These calculated values have been blurred a little, so none is exact.

Evaluating the barrier to long-range migration in three dimensions for N interstitial migration in ZnSe (F-43m, zinc-blende, q=+1, unpaired electrons: 2) (remark: If the spin changes on the way, to 0 unpaired electrons, the barrier in r2SCAN could be as low as 0.99 eV; If the spin changes on the way, to 0 unpaired electrons, the barrier in HSE06 could be as low as 1.06 eV; In r2SCAN, in the smaller cell, this record's own spin lies at only 0.99 eV at the highest saddle of the path with 0 unpaired electrons) with approximate HSE06 gives about 1.3 eV.
Modelling N on O's site next to a vacancy of O in rutile GeO2 (P42/mnm) with approximate HSE06, one finds that the pairing energy for neutral defects (energy released on pairing) is about 1.3 eV.
As for migration of the B_Al–V_Al pair in AlAs (F-43m, zinc-blende, q=-3) (remark: The lowest form's or the saddle's largest moves, in the smaller cell and then in HSE06, add up to over 0.8 Å, so HSE06's value is less sure), the barrier to long-range migration in three dimensions with approximate HSE06 comes out at 2.99 eV.
For a system consisting of N on Se's site next to a vacancy of Zn in zinc-blende ZnSe (F-43m) (remark: N_Se–v_Zn can rearrange into a lower defect), the approximate HSE06 pairing energy for (N_Se–V_Zn)′′′ formed from N_Se′ + V_Zn′′ (energy released on pairing) is -2.03 eV.
